Estimated by a model fitted to DFT

ML-HSE06 gives Be in place of one Zr atom next to F replacing an O atom in HfZrO4 (Pc) (an ordered alloy) a charge-conserving binding energy for Be_Zr(-2) + F_O(+1) → Be_Zr–F_O(-1) of 1.02 eV.
ML-estimated HSE06 predicts that a single Ga atom replacing As as a nearest neighbour of Y at a site normally held by Ga in zinc-blende GaAs (F-43m) has a E_B (neutral) of 0.33 eV.
estimated HSE06 gives As substituting for O paired with interstitial Li at nearest-neighbour distance in rhombohedral LaAlO3 a binding energy (positive if they attract) (As_O(+7) + Li_i(+1) → As_O–Li_i(+8)) of -0.67 eV.
ML-estimated HSE06 predicts that S substituting for C and the S_C substitutional defect on neighbouring sites in 4H-SiC (P63mc) has a binding energy (positive if they attract) (between neutral defects) of 0.27 eV.
surrogate HSE06 predicts that a nearest-neighbor pair of a N interstitial and Si at a C site in diamond (C) has a binding energy (positive if they attract) (between neutral defects) of 0.29 eV.
surrogate HSE06 predicts that the W_Ga-H_i complex in wurtzite GaN has an association energy for W_Ga(+2) + H_i(+1) → W_Ga–H_i(+3) of -0.72 eV.
estimated HSE06 gives Te on O's site next to a vacancy of Sr in tetragonal SrTiO3 a fixed-charge binding energy for Te_O(+4) + v_Sr(-2) → Te_O–v_Sr(+2) of 2.01 eV.
ML-estimated HSE06 gives a single Pd atom replacing Si as a nearest neighbour of the Al_Si substitutional defect in Si-I a binding energy (attraction positive) for Al_Si(-1) + Pd_Si(+2) → Al_Si–Pd_Si(+1) of 1.25 eV.